Surrogate-model predictions

[ML-predicted r²SCAN+rVV10] cubic HoRh (110) on a cubic VRh3 (110) substrate: ideal work of separation = 3.97 J m-2
[ML-predicted r²SCAN+rVV10] hexagonal NbSi2 (0001) on a cubic NdSe (100) substrate: ideal work of separation = 1.92 J m-2
[ML-predicted r²SCAN+rVV10] Zn(0001) on HfO2(100) (polar orthorhombic hafnia structure) (remark: this method failed a lab check: a work of adhesion's change between two substrates): ideal work of separation = 0.56 J m-2
[ML-predicted r²SCAN+rVV10] Fe(110) on BaO(001) (rock salt structure) (remark: this method failed a lab check: a work of adhesion's change between two substrates): ideal work of separation = 0.92 J m-2
[ML-predicted r²SCAN+rVV10] cubic LaPb3 (100) on a cubic Co2MnGe (100) substrate: ideal work of separation = 2.68 J m-2
[ML-predicted r²SCAN+rVV10] cubic HfW2 (110) on an orthorhombic LaGaO3 (100) substrate (remark: this method failed a lab check: work of separation): ideal work of separation = 3.17 J m-2
[ML-predicted r²SCAN+rVV10] rhombohedral Bi (0001) on a rhombohedral TlErS2 (0001) substrate (remark: this method failed a lab check: work of separation): ideal work of separation = 0.25 J m-2
[ML-predicted r²SCAN+rVV10] hexagonal Cd (10-10) on an orthorhombic HfGe2 (021) substrate: ideal work of separation = 1.23 J m-2